Approximate values from a learned model for real and hypothetical materials.

ML-r2SCAN and PBEsol+U run on Sr6Co(CN2)2N3 (space group P21212) finished: largest shear thickness coupling k2 = 4.4 %
ML-PBEsol+U run on KEuPS4 (space group Ama2) finished: largest shear thickness coupling k2 = 10.3 %
ML-r2SCAN run on TaTiCrO6 (space group P4_2nm) finished: largest shear thickness coupling k2 = 0.7 %
ML-r2SCAN run on Y3(TeO6)(BO3) (space group P63) finished: largest shear thickness coupling k2 = 1.0 %